Values estimated by a neural network for real and hypothetical materials (not calculations):

When Ti2AlC(0001) deposited on Mo3Ge(100) is calculated with ML-r2SCAN+rVV10 (remark: this method failed a lab check), the work of separation is 4.44 J/m².
We ran ML-r2SCAN+rVV10 on SrZnO2(101) deposited on LuN(100) (remark: this method failed a lab check) and found that its work of separation is 1.23 J/m².
When NaHoS2(0001) deposited on HgIn(01-12) is calculated with ML-r2SCAN+rVV10 (remark: this method failed a lab check), the work of separation is 0.53 J/m².
We ran ML-r2SCAN+rVV10 on TiO2(101) [I4_1/amd] deposited on RbSmO2(10-11) (remark: this method failed a lab check) and found that its work of separation is 1.03 J/m².
We ran ML-r2SCAN+rVV10 on LaOBr(001) deposited on PbZrO3(100) (remark: this method failed a lab check) and found that its work of separation is 0.29 J/m².
When Ca(100) deposited on SrHBr(001) is calculated with ML-r2SCAN+rVV10 (remark: this method failed a lab check), the work of separation is 0.20 J/m².
When monoclinic Ga2O3(100) deposited on SrAu2O4(110) is calculated with ML-r2SCAN+rVV10 (remark: this method failed a lab check), the work of separation is 1.16 J/m².
When PtS(101) deposited on MgNb2O6(100) is calculated with ML-r2SCAN+rVV10 (remark: this method failed a lab check), the work of separation is 0.98 J/m².
We ran ML-r2SCAN+rVV10 on Re(0001) deposited on HoAs(100) (remark: this method failed a lab check) and found that its work of separation is 2.50 J/m².
We ran ML-r2SCAN+rVV10 on Ti5Al2C3(0001) deposited on monoclinic HfZrO4(10-2) [ferroelectric hafnia (210)] (remark: this method failed a lab check) and found that its work of separation is 2.44 J/m².
We ran ML-r2SCAN+rVV10 on TiSe2(0001) deposited on Ca3V2O8(11-2) (remark: this method failed a lab check) and found that its work of separation is 0.34 J/m².
When XeF2(101) deposited on hexagonal GaN(11-20), coincidence cell 2 is calculated with ML-r2SCAN+rVV10 (remark: this method failed a lab check), the work of separation is 1.14 J/m².